ordered K0.375Rb2.625Ac2AuS4 (space group R-3m) / ML-r2SCAN meta-GGA (remark: without LO-TO splitting) / highest zone-center phonon: 264 cm-1
Fe3Sn (space group P63/mmc) / ML-r2SCAN meta-GGA (remark: without LO-TO splitting) / highest zone-center phonon: 269 cm-1
CsRbHfF6 (space group P-31c) / ML-r2SCAN meta-GGA (remark: without LO-TO splitting) / highest zone-center phonon: 569 cm-1
Cs2K2Zn3SnF12 (space group P3c1) / ML-r2SCAN meta-GGA (remark: without LO-TO splitting) / highest zone-center phonon: 483 cm-1